Machine-learning estimates, not calculations

{"compound": "ThRh3(110) [Pm-3m]/Si2CN4(100) [Aea2] interface", "method": "surrogate r2SCAN+rVV10", "remark": "this method failed a lab check: work of separation", "W_sep [J m⁻²]": 2.12}
{"compound": "Si(111) [Fd-3m]/Cu2CdSiSe4(010) [Pmn2_1] interface", "method": "surrogate r2SCAN+rVV10", "W_sep [J m⁻²]": 1.2}
{"compound": "P-6m2 MoP(10-10) on P-4m2 InGaSb2(001) [zincblende (100)]", "method": "surrogate r2SCAN+rVV10", "remark": "this method failed a lab check: work of separation", "W_sep [J m⁻²]": 1.09}
{"compound": "CaS(100) [Fm-3m]/CaSnO3(100) [Pnma] interface", "method": "surrogate r2SCAN+rVV10", "W_sep [J m⁻²]": 0.95}
{"compound": "YAg(110) [Pm-3m]/Ni3Si(110) [Pm-3m] interface", "method": "surrogate r2SCAN+rVV10", "W_sep [J m⁻²]": 4.15}
{"compound": "VTc(111) [Pm-3m]/DyCl3(010) [Cmcm] interface", "method": "surrogate r2SCAN+rVV10", "remark": "this method failed a lab check: work of separation", "W_sep [J m⁻²]": 1.16}
{"compound": "Ni3N(10-11) [P6_322]/CoSn2(100) [I4/mcm] interface", "method": "surrogate r2SCAN+rVV10", "W_sep [J m⁻²]": 3.07}
{"compound": "TiW(110) [Fd-3m] [bcc (110)]/Sr3BiN(110) [Pm-3m] interface", "method": "surrogate r2SCAN+rVV10", "remark": "this method failed a lab check: work of separation", "W_sep [J m⁻²]": 1.03}
{"compound": "In(110) [I4/mmm]/PtSi(011) [Pnma] interface", "method": "surrogate r2SCAN+rVV10", "W_sep [J m⁻²]": 1.63}
{"compound": "TaB(001) [Cmcm]/NbRu(110) [P4/mmm] interface", "method": "surrogate r2SCAN+rVV10", "W_sep [J m⁻²]": 5.68}
{"compound": "Fm-3m CoSi2(111) on Fm-3m Cs2PbCl6(111)", "method": "surrogate r2SCAN+rVV10", "remark": "this method failed a lab check: work of separation", "W_sep [J m⁻²]": 1.12}
{"compound": "C2/m Gd3BiO3(100) on Fm-3m CaS(100)", "method": "surrogate r2SCAN+rVV10", "W_sep [J m⁻²]": 1.04}
{"compound": "Pt2Ge3(100) [Pnma]/Nb3Si2(110) [P4/mbm] interface", "method": "surrogate r2SCAN+rVV10", "W_sep [J m⁻²]": 3.95}
{"compound": "CrB(010) [Cmcm]/PrMg(110) [Pm-3m] interface", "method": "surrogate r2SCAN+rVV10", "W_sep [J m⁻²]": 3.22}
{"compound": "Ba2NF(0001) [R-3m]/Li3Sb(111) [Fm-3m] interface", "method": "surrogate r2SCAN+rVV10", "W_sep [J m⁻²]": 0.69}
{"compound": "V3Sn(100) [Pm-3n]/CuSe2(010) [Pnnm] interface", "method": "surrogate r2SCAN+rVV10", "W_sep [J m⁻²]": 2.89}